Task: estimate the ML-r²SCAN+rVV10 with HSE06 band edges result for a tetragonal TiAlN<sub>2</sub>(001) [rock salt (100)]/tetragonal ZrO<sub>2</sub>(001) Schottky contact (remark: this method failed a lab check).
Answer: electron barrier height 0.81 eV

Q: What does ML-r²SCAN+rVV10 with HSE06 band edges give for a bcc K(100)/InBAs<sub>2</sub>(100) (P-4m2) [zincblende (110)] Schottky contact (remark: this method failed a lab check)?
A: The electron barrier height is 0.44 eV.